Surrogate-model predictions

{"formula": "2H-WSe2", "case": "nearest-neighbour pair of N substituting for Se and C on the W sublattice", "xc": "surrogate HSE06", "neutral-state association energy [eV]": -0.21}
{"formula": "quartz-type GeO2", "case": "1NN complex of Ta at a site normally held by Ge with a single Al atom replacing Ge", "xc": "surrogate HSE06", "fixed-charge binding energy (q = +1) [eV]": 0.26}
{"formula": "beta-Si3N4", "case": "Sr_Si substitution beside B on the Si site", "xc": "ML-estimated HSE06", "binding energy (positive if they attract) (B_Si(-1) + Sr_Si(-1) → B_Si–Sr_Si(-2)) [eV]": 0.55}
{"formula": "hexagonal GaN", "case": "Na interstitial with one C atom in place of a host N atom as its nearest neighbour", "xc": "estimated HSE06", "stabilization energy of the pair in C_N(0) + Na_i(+1) → C_N–Na_i(+1) [eV]": 0.2}
{"formula": "3C-SiC", "sg": "F-43m", "case": "Ga replacing a Si atom paired with Pd replacing a C atom", "xc": "surrogate HSE06", "binding energy of the complex formed via Ga_Si(-1) + Pd_C(+1) → Ga_Si–Pd_C(0) [eV]": 1.14}
{"formula": "hexagonal BN", "case": "N vacancy beside Mg replacing a B atom", "xc": "estimated HSE06", "binding energy (positive if they attract) (Mg_B(0) + v_N(+1) → Mg_B–v_N(+1)) [eV]": 3.79}
{"formula": "monoclinic ZrO2", "case": "Be at a site normally held by Zr and a single P atom replacing O side by side", "xc": "ML-estimated HSE06", "binding energy (positive if they attract) (Fermi level at mid-gap) [eV]": 3.85}
{"formula": "monoclinic HfO2", "sg": "P21/c", "case": "nearest-neighbor pair of a Li atom at an interstitial site and W on the Hf site", "xc": "estimated HSE06", "neutral complex dissociation energy [eV]": 1.06}
{"formula": "bixbyite In2O3", "case": "Ga on O's site next to Mo on In's site", "xc": "estimated HSE06", "equilibrium binding energy at the conduction band's bottom [eV]": 1.81}
{"formula": "zinc-blende CdTe", "case": "single Fe atom replacing Cd paired with the Mn_i defect at nearest-neighbour distance", "xc": "estimated HSE06", "neutral complex dissociation energy [eV]": 0.32}
{"formula": "ZrSiO4", "sg": "I41/amd", "case": "nearest-neighbour pair of one Ag atom in place of a host Si atom and the La-on-Zr substitution", "xc": "surrogate HSE06", "binding energy in the neutral charge state [eV]": 0.76}
{"formula": "α-Al2O3", "sg": "R-3c", "case": "W on the Al site beside Cl substituting for O", "xc": "ML-predicted HSE06", "binding energy (positive if they attract) (Cl_O(+1) + W_Al(-1) → Cl_O–W_Al(0)) [eV]": 1.23}
{"formula": "wurtzite ZnO", "case": "Cu on Zn's site next to Fe on Zn's site", "xc": "ML-estimated HSE06", "complex binding energy with E_F at the valence band's top [eV]": -0.05}
{"formula": "rutile SnO2", "case": "Ge on Sn's site next to S on O's site", "xc": "ML-estimated HSE06", "stabilization energy of the pair in Ge_Sn(0) + S_O(+4) → Ge_Sn–S_O(+4) [eV]": 1.11}
{"formula": "Cu2O", "sg": "Pn-3m", "case": "Li substituting for Cu immediately neighbouring S on the O sublattice", "xc": "ML-HSE06", "fixed-charge binding energy (q = +2) [eV]": 0.19}
{"formula": "hexagonal La2O3", "case": "C on O's site next to Cu on La's site", "xc": "ML-estimated HSE06", "E_B (neutral) [eV]": 5.12}
{"formula": "bixbyite Y2O3", "case": "Si on Y's site next to Zn on Y's site", "xc": "ML-predicted HSE06", "energy gain upon Si_Y(+1) + Zn_Y(0) → Si_Y–Zn_Y(+1) [eV]": 0.95}
{"formula": "orthorhombic Si2N2O", "case": "Se in place of one O atom paired with interstitial Fe", "xc": "surrogate HSE06", "binding energy for all-neutral constituents [eV]": 0.57}
{"formula": "α-quartz SiO2", "case": "P_Si-C_i pair", "xc": "surrogate HSE06", "binding energy (positive if they attract) (P_Si(+1) + C_i(0) → P_Si–C_i(+1)) [eV]": 0.7}
{"formula": "zinc-blende GaAs", "sg": "F-43m", "case": "Cu on Ga's site next to interstitial Ni", "xc": "surrogate HSE06", "complex binding energy for total charge 0 [eV]": 1.19}
{"formula": "β-Ga2O3", "case": "complex of nitrogen replacing an oxygen atom and a Cr_i interstitial", "xc": "ML-predicted HSE06", "binding energy (positive if they attract) (between neutral defects) [eV]": 2.09}
{"formula": "diamond cubic Si", "case": "Pd_Si substitution next to a manganese atom at an interstitial site", "xc": "ML-estimated HSE06", "binding energy associated with Pd_Si(0) + Mn_i(+2) → Pd_Si–Mn_i(+2) [eV]": 0.93}
{"formula": "wurtzite AlN", "case": "Sn on Al's site next to Ti on Al's site", "xc": "ML-estimated HSE06", "energy lowering upon pairing, Sn_Al(+1) + Ti_Al(+1) → Sn_Al–Ti_Al(+2) [eV]": -0.53}
{"formula": "HfZrO4", "sg": "Pc", "case": "Be substituting for Zr as a nearest neighbour of Zn substituting for Zr, an ordered alloy", "xc": "surrogate HSE06", "energy gain upon Be_Zr(-1) + Zn_Zr(-1) → Be_Zr–Zn_Zr(-2) [eV]": 1.05}